Machine-learning estimates, not calculations

| crystal | theory | remark | work of separation [J/m²] |
|---|---|---|---|
| GaSb(100) on top of NdSe2(100) | ML-r²SCAN+rVV10 | - | 0.78 |
| Rh(001) on Zr-ended CaZrO3(010) (orthorhombic perovskite structure) | ML-r²SCAN+rVV10 | this method failed a lab check: a work of adhesion's change between two substrates | 1.79 |
| CrO2(100) on top of NaInSe2(10-14) | ML-r²SCAN+rVV10 | this method failed a lab check: work of separation | 0.54 |
| Ti5Al2C3(0001) on top of Ti6O(0001) | ML-r²SCAN+rVV10 | - | 4.54 |
| In(001) on top of Rh2O3(100) | ML-r²SCAN+rVV10 | this method failed a lab check: work of separation | 2.06 |
| Ag(111) on top of Lu2WO6(100) | ML-r²SCAN+rVV10 | this method failed a lab check: work of separation | 0.79 |
| MoN(10-11) on top of CoGe2(201) | ML-r²SCAN+rVV10 | - | 3 |
| VNi3(101) on top of Pt2Ge3(100) | ML-r²SCAN+rVV10 | - | 4.26 |
| Fd-3m HfMo2(100) on Fd-3m C(100) | ML-r²SCAN+rVV10 | this method failed a lab check: work of separation | 6.57 |
| Fm-3m YP(100) on Fm-3m Cu(100) | ML-r²SCAN+rVV10 | - | 1.92 |
| La(001) on a B-terminated YB2(0001) substrate | ML-r²SCAN+rVV10 | this method has passed no lab check, and failed one on pairs that react | 4.46 |
| PdAs2(110) on top of Sc2S3(001) | ML-r²SCAN+rVV10 | this method failed a lab check: work of separation | 0.74 |